At the ML-r2SCAN+rVV10 shifted to the HSE06 gap level, Fe₄H₁₂F₂Ga₂N₂O₈P₂ (space group P1̄, #2) shows an Abbe's number of 42.2.